Formula & Space group & Method & VBM depth below vacuum [eV] \\
\hline
(0001)-oriented WY6O12 surface & R-3, rhombohedral & ML-r2SCAN & 6.20 \\